ML-r2SCAN+rVV10 predicts that amorphous La83Ba17 oxide (remark: a learned potential made the glass) has a Young's modulus of 64 GPa.
ML-r2SCAN+rVV10 gives amorphous As47Mg25Al18Ge10 oxide (remark: a learned potential made the glass) a Young's modulus of 79 GPa.
ML-r2SCAN+rVV10 gives a-(B$_2$O$_3$)$_{0.71}$(P$_2$O$_5$)$_{0.15}$(Y$_2$O$_3$)$_{0.14}$ (remark: a learned potential made the glass) a Young's modulus of 51.1 GPa.
ML-r2SCAN+rVV10 gives a-(HfO$_2$)$_{0.635}$(Ga$_2$O$_3$)$_{0.176}$(ZrO$_2$)$_{0.188}$ (remark: a learned potential made the glass) a Young's modulus of 137 GPa.
ML-r2SCAN+rVV10 gives a-(Lu$_2$O$_3$)$_{0.835}$(WO$_3$)$_{0.165}$ (remark: a learned potential made the glass) a Young's modulus of 111 GPa.
ML-r2SCAN+rVV10 gives amorphous Al46Lu24Zr17Hf13 oxynitride with 50% N (remark: a learned potential made the glass) a Young's modulus of 150 GPa.
ML-r2SCAN gives W$_{31}$Hf$_{30}$Al$_{27}$Pb$_{12}$ metallic glass (at.%) (remark: a learned potential made the glass; the modulus is about 15% above a fully relaxed glass's) a Young's modulus of 119 GPa.
ML-r2SCAN gives Ni$_{42}$W$_{26}$Zr$_{21}$P$_{11}$ metallic glass (at.%) (remark: a learned potential made the glass; the modulus is about 15% above a fully relaxed glass's) a Young's modulus of 148 GPa.
ML-r2SCAN+rVV10 predicts that amorphous Ag58As42 oxide (remark: a learned potential made the glass) has a Young's modulus of 48.4 GPa.
ML-r2SCAN+rVV10 predicts that a-(B$_2$O$_3$)$_{0.265}$(Al$_2$O$_3$)$_{0.25}$(CaO)$_{0.318}$(SiO$_2$)$_{0.167}$ (remark: a learned potential made the glass) has a Young's modulus of 71 GPa.
ML-r2SCAN+rVV10 predicts that amorphous Zn61Hf29Zr10 oxide (remark: a learned potential made the glass) has a Young's modulus of 110 GPa.
ML-r2SCAN+rVV10 gives a-Al$_{10}$N$_{47}$S$_{43}$ (at.%, 2.440 g/cc) (remark: a learned potential made the glass) a Young's modulus of 76 GPa.